{"compound": "YSbO3", "space_group": "C2", "method": "ML-HSE06", "estimated Eg [eV]": 3.75}
{"compound": "Li2Al2PdW", "space_group": "F-43m, no. 216", "method": "ML-HSE06", "estimated Eg [eV]": 0.00}
{"compound": "AgNO3 phase II", "method": "ML-G0W0 with spin-orbit coupling", "estimated Eg [eV]": 4.76}
{"compound": "Cs3Sr2PaSe6", "space_group": "C2/m", "method": "ML-HSE06", "estimated Eg [eV]": 2.92}
{"compound": "Cs9BaMn4S2O20", "space_group": "R3, no. 146", "method": "ML-HSE06", "estimated Eg [eV]": 3.03}
{"compound": "Fe2CoP3", "space_group": "Pm", "method": "ML-HSE06", "estimated Eg [eV]": 0.00}
{"compound": "Li3VO4", "space_group": "P-43m", "method": "ML-GW (G0W0 from r²SCAN)", "estimated Eg [eV]": 7.11}
{"compound": "Sr3TiN3H", "space_group": "Cmcm, no. 63", "method": "ML-HSE06", "estimated Eg [eV]": 2.58}